- Sr3LaN3 (P6_3/m), 300 K: ML-r²SCAN lattice contribution to thermal conductivity in the isotopically pure limit 2.8 W/(m K)
- NiCo4Ga5 (P4/mmm): ML-r²SCAN ΔE_f -0.2 eV atom⁻¹
- Pnma SrNbO3(010) on P-3m1 ZrS2(0001): ML-r²SCAN+rVV10 with HSE06 band edges (remark: this method failed a lab check) electron Schottky barrier 0.2 eV
- junction between Ga0.6875In0.3125As and AlSb0.1875As0.8125, (001) orientation, at the in-plane lattice constant of GaAs: ML-HSE06 with spin–orbit coupling (remark: this method failed a lab check) E_c(AlAs0.8125Sb0.1875) - E_c(In0.3125Ga0.6875As) 0.3 eV
- glassy Si0.89Sc0.11O1.343N0.401: an ML model of a learned potential specific mass 2.6 g/cm^3
- Bi2Ge4Se7 (Cm): ML-r²SCAN and r²SCAN+rVV10 ε_∞ 23
- PtTe2 contact to 1L-WSSe (Se side down): ML-r²SCAN+rVV10 unrelaxed separation energy per unit area 0.3 J/m²
- Rb2HgGe (Cmcm): ML-r²SCAN modulus of rigidity (G) 8 GPa
- V3Sb on Ge(110): ML-r²SCAN interfacial energy γ 0.9 J/m²
- glassy 31.7La2O3–27B2O3–41.3SiO2 (mol%): ML-r²SCAN with HSE06's shift (remark: a learned potential made the glass; this method failed a lab check) predicted Tauc optical gap 6.4 eV
- glassy 49.1In2O3–23.3Ga2O3–27.6MgO (mol%): ML-r²SCAN (remark: a learned potential made the glass) static dielectric constant 14
- amorphous Hf77Al23 oxynitride with 30% N: ML-r²SCAN (remark: a learned potential made the glass) static dielectric constant 20
- rhombohedral TiNb3O6 (11-20) on a trigonal ZrSe2 (0001) substrate: ML-r²SCAN+rVV10 (remark: this method failed a lab check) work of separation 0.4 J/m²
- Cu5Se3O12 (P-62m), neutral missing selenium atom, in the selenium-rich limit: ML-r²SCAN E_form 3.0 eV
- Li2TiF5 (Pnma), (101) surface, from the bulk band edges: ML-HSE ionization potential (IP) 5.2 eV
- amorphous SiO2/HfO2 with a mixed-oxide dipole layer (75% Al, 25% Pa): ML-r²SCAN (remark: a learned potential made the glass; this method failed a lab check; the HfO2 is largely crystalline) shift in threshold voltage 0.11 V
- BaLaBTe4 (P21/m), at 300 K: ML-r²SCAN lattice contribution to thermal conductivity in the isotopically pure limit 0.6 W/(m K)
- BeHf/a-HfO2, with 2 interfacial O atoms per nm²: ML-r²SCAN (remark: a learned potential made the glass) unrelaxed interfacial separation energy per unit area 3.9 J/m²
- Cu2Ga3 (P-3m1): ML-r²SCAN (remark: without LO-TO splitting) highest optical phonon frequency at Γ 222 1/cm
- BaAl4O7 (Pmn2_1), aluminum-site beryllium: ML-r²SCAN with HSE06 band edges (remark: further charges may be stable) (0/−1) defect level above the top of the valence band 1.9 eV
- glassy 34.2P2O5–34.9ZnO–30.9GeO2 (mol%): ML-r²SCAN with HSE06's shift (remark: a learned potential made the glass; this method failed a lab check) predicted Tauc optical gap 5.3 eV
- F-43m CdSe(110) on P42/mnm SnO2(100): ML-r²SCAN+rVV10 with HSE06 band edges E_v(CdSe) - E_v(SnO2) 2.2 eV
- Li6Mg6AlGa7Te6P10(010) surface (P-1), from the bulk band edges: ML-r²SCAN ionization potential (IP) 5.1 eV
- CoPt5Bi (P4/mmm): ML-r²SCAN modulus of rigidity (G) 59 GPa
- glassy Sb22Te68S10: an ML model of a learned potential specific mass 5.8 g/cm^3
- PaTl3Te2Se2 (R32): ML-r²SCAN and r²SCAN+rVV10 static dielectric constant ε_0 25
- amorphous Ge12Te4Se84: ML-r²SCAN+D3 (remark: a learned potential made the glass) energy of formation (E_form) 0.0 eV atom⁻¹
- junction between In0.375Al0.25Ga0.375Sb and AlSb0.75As0.25, (001) orientation, at the in-plane lattice constant of InP: ML-HSE06 with spin–orbit coupling (remark: this method failed a lab check) E_c(AlAs0.25Sb0.75) - E_c(In0.375Al0.25Ga0.375Sb) 0.1 eV
- Mg9Au3N2 (P-3m1): ML-r²SCAN+rVV10 modulus of rigidity (G) 42 GPa
- Ca3Ni2O5 (P4/nmm), calcium-site yttrium: ML-HSE (remark: further charges may be stable) (+1/0) defect level above the top of the valence band 2.6 eV
- Zr6VFe12W3(113) surface (P-4): an ML model of the study of adsorption in HSE06+D4 (starting from r²SCAN's structures) fluorine adsorption energy E_ads at the HSE06-D4 level -2.5 eV
- MgAl2Ga5SnN9 (P312): ML-r²SCAN Tr(κ_L)/3 of the isotopically pure material at 300 K (BTE, r2SCAN functional) 78 W/(m K)